Properties predicted by machine learning for materials that may not exist (not first-principles results).

Re(0001) on KTaO₃(110) (cubic perovskite structure) / ML-r²SCAN+rVV10 with HSE06 band edges / electron barrier: -0.20 eV
Ag₃AlS₃ (P2₁/c), W at the S position (W_S), in the growth that favours it most / ML-r²SCAN with HSE06 band edges (remark: further charges may be stable) / formation energy with Fermi level in mid gap: 5.65 eV
Sc2RuAuC (P4/mmm), (111) surface / ML-RPBE / adsorption energy of S by RPBE: -2.49 eV
Au3Zn2 (I4/mmm), (110) surface / ML-r2SCAN / work function: 4.87 eV